Estimated by a model fitted to DFT

Crystal; Space group; System; Method; Remark; Result
ZrSiO4; I41/amd; F on O's site next to La on Si's site; ML-hybrid DFT (HSE06); shallow levels aren't counted; transition level above valence band (+3/+2) 0.01 eV
wurtzite aluminum nitride; -; complex formed by a substitutional Ca impurity at the Al site and a native N interstitial; estimated hybrid DFT (HSE06); -; binding energy (positive if they attract) (Ca_Al(-1) + N_i(0) → Ca_Al–N_i(-1)) 0.52 eV
2H-molybdenum disulfide; -; complex formed by a substitutional Nb impurity at the Mo site and a substitutional Nb impurity at the Mo site; ML-estimated hybrid DFT (HSE06); -; binding energy (positive if they attract) (Nb_Mo(-1) + Nb_Mo(-1) → Nb_Mo–Nb_Mo(-2)) -0.53 eV
α-alumina; -; complex formed by a substitutional N impurity at the O site and an interstitial Ni atom; ML-estimated hybrid DFT (HSE06); shallow levels aren't counted; transition level above valence band (0/-1) 5.22 eV
zinc-blende aluminum arsenide; F4̄3m; Heᵢ diffusion, neutral charge state; ML-DFT (r2SCAN); -; migration barrier 0.88 eV
wurtzite gallium nitride; -; complex formed by a substitutional Li impurity at the Ga site and a Ga vacancy; ML-estimated hybrid DFT (HSE06); -; binding energy (positive if they attract) (Li_Ga(-2) + v_Ga(0) → Li_Ga–v_Ga(-2)) 0.45 eV
diamond cubic silicon; Fd3̄m; complex formed by P on a lattice site and an interstitial Ni atom; estimated hybrid DFT (HSE06); -; binding energy (positive if they attract) (P_Si(+1) + Ni_i(0) → P_Si–Ni_i(+1)) -0.08 eV
zinc-blende gallium antimonide; F4̄3m; Beᵢ diffusion, 2+ charge state; ML-DFT (r2SCAN); -; migration barrier 0.53 eV
anatase titanium dioxide; I4₁/amd; complex formed by a substitutional Ca impurity at the Ti site and a substitutional Ga impurity at the O site; estimated hybrid DFT (HSE06); -; binding energy (positive if they attract) (Ca_Ti(-1) + Ga_O(+5) → Ca_Ti–Ga_O(+4)) 1.13 eV
cubic gallium arsenide; -; complex formed by a substitutional Nb impurity at the Ga site and an interstitial K atom; estimated hybrid DFT (HSE06); -; binding energy (positive if they attract) (Nb_Ga(0) + K_i(+1) → Nb_Ga–K_i(+1)) 0.23 eV
boron nitride; F4̄3m; complex formed by a substitutional La impurity at the B site and a N vacancy; estimated hybrid DFT (HSE06); shallow levels aren't counted; transition level above valence band (0/-1) 4.23 eV
alpha-quartz SiO2; P3221; C on Si's site next to interstitial Be; surrogate hybrid DFT (HSE06); shallow levels aren't counted; transition level below conduction band (+2/0) 3.48 eV
4H-SiC; P63mc; Zr on C's site next to interstitial Li; estimated hybrid DFT (HSE06); -; binding energy (positive if they attract) (Fermi level at the valence band's top) -0.06 eV
zinc-blende ZnTe; F4̄3m; vacancy-assisted diffusion of substitutional Sn on Zn sites, neutral charge state; estimated DFT (r2SCAN); -; migration barrier 1.51 eV
monoclinic hafnium oxide; -; complex formed by a substitutional Nb impurity at the Hf site and an interstitial Ni atom; ML-hybrid DFT (HSE06); shallow levels aren't counted; transition level above valence band (+3/+2) 2.04 eV
ZnO; P63mc; H migration by the interstitial mechanism, wurtzite, charge -1; surrogate hybrid DFT (HSE06); -; migration barrier 1.12 eV
sinoite (disilicon dinitride oxide); -; complex formed by a substitutional Ag impurity at the Si site and a native O interstitial; ML-predicted hybrid DFT (HSE06); shallow levels aren't counted; transition level above valence band (-3/-4) 4.15 eV
ZnS; F-43m; Zr migration by the vacancy mechanism, zinc-blende, on Zn's site, paired with a vacancy of Zn, charge 0; surrogate hybrid DFT (HSE06); -; migration barrier 1.64 eV
cubic Sc2O3; Ia-3; N on O's site next to Zn on Sc's site; estimated hybrid DFT (HSE06); -; binding energy (positive if they attract) (N_O(+4) + Zn_Sc(0) → N_O–Zn_Sc(+4)) 1.72 eV
calcium fluoride; Fm3̄m; complex formed by a substitutional Be impurity at the Ca site and a substitutional Sn impurity at the Ca site; surrogate hybrid DFT (HSE06); -; binding energy (positive if they attract) (Be_Ca(-1) + Sn_Ca(-2) → Be_Ca–Sn_Ca(-3)) 0.73 eV
cubic diamond (carbon); -; complex formed by Ga on a lattice site and Mg on a lattice site; ML-hybrid DFT (HSE06); shallow levels aren't counted; transition level above valence band (+2/+1) 0.25 eV
HfSiO4; I41/amd; Ag on Hf's site next to B on Si's site; ML-hybrid DFT (HSE06); -; binding energy (positive if they attract) (Fermi level at mid-gap) -0.85 eV
cubic yttrium oxide; Ia3̄; complex formed by a substitutional Lu impurity at the Y site and a substitutional Zr impurity at the Y site; ML-hybrid DFT (HSE06); shallow levels aren't counted; transition level above valence band (0/-1) 5.33 eV
HfZrO4; Pc; Na on Zr's site next to interstitial Co, an ordered alloy; ML-estimated hybrid DFT (HSE06); -; binding energy (positive if they attract) (Na_Zr(-3) + Co_i(0) → Na_Zr–Co_i(-3)) 0.57 eV